Crystal; Space group; System; Functional; Remark; Result
AgLuTeSe; I212121; -; ML-r²SCAN; -; ε∞ (r2SCAN) 8.4
Co2Cs2K4O10Ti3; No. 2; -; ML-r2SCAN+rVV10; -; estimated band gap 1.32 eV
Cu3Au(111) contact to monolayer WSSe (S side down); -; -; ML-r2SCAN+rVV10; -; work of adhesion W_adh for rigid separation 0.72 J m-2
As2CaMn2; No. 139; Fe_Mn; ML-r2SCAN with HSE06 band edges; further charges may be stable; (0/1-) acceptor level above the valence band 0.77 eV
CuReO4 (copper(I) perrhenate); No. 147; -; ML-r²SCAN; without LO-TO splitting; highest-frequency Γ mode without LO–TO splitting 977 cm⁻¹
Fe2Rh9Ru3V2; No. 11; -; ML-r²SCAN; -; modulus of elasticity in shear 131 GPa
amorphous Sn-Zn-Ge-O (cation ratio Sn:Zn:Ge = 68:27:5); -; -; ML-r2SCAN+rVV10; a learned potential made the glass; Young's modulus 119 GPa
V4SnS8; F-43m; (100) surface; ML-r²SCAN; -; E_vac − E_VBM 5.27 eV